| crystal | space group | theory | valence-band hole effective mass [m_0] |
|---|---|---|---|
| C26H42N4 | P-1 | ML-r²SCAN+rVV10 | 9 |
| NaP3H2 | Cc | ML-r2SCAN | 1.4 |
| C19H17AlO19Zn3 | P1 | ML-r²SCAN+rVV10 | 14 |
| cesium dibromoiodide (CsIBr2) | R-3m | ML-r²SCAN+rVV10 | 2.2 |